Estimated by a model fitted to DFT

Calculations on the thorium monotelluride (111)/titanium disilicide (001) (Fddd) interface with surrogate r2SCAN+rVV10 yield a separation work of 2.21 J/m2. Calculations on the zirconium monogermanide (001)/titanium disilicide (111) (Fddd) interface with surrogate r2SCAN+rVV10 yield a separation work of 2.16 J/m2. With surrogate r2SCAN+rVV10, we obtain for the Al-terminated Ti2AlC(0001) (211 MAX structure)/rhodium(111) interface (remark: this method has passed no lab check, and failed one on pairs that react) an ideal work of separation (W_sep) of 5.03 J/m2. With surrogate r2SCAN+rVV10, we obtain for the iron diselenide (010)/osmium diantimonide (010) interface a separation work of 0.77 J/m2. With surrogate r2SCAN+rVV10, we obtain for the NbIr3(111)/hexagonal molybdenum disulfide (0001) interface (remark: this method failed a lab check: work of separation) a separation work of 1.66 J/m2. Calculations on the sodium lutetium sulfide (0001)/aluminum phosphide (111)A interface with surrogate r2SCAN+rVV10 yield a separation work of 0.52 J/m2. With surrogate r2SCAN+rVV10, we obtain for the ruthenium(0001)/RbHoS2(0001) interface (remark: this method failed a lab check: work of separation) a separation work of 0.38 J/m2. With surrogate r2SCAN+rVV10, we obtain for Ca(111) on YF3(001) (β-YF3 structure) (remark: this method failed a lab check: a work of adhesion's change between two substrates) an ideal work of separation (W_sep) of 1 J/m2.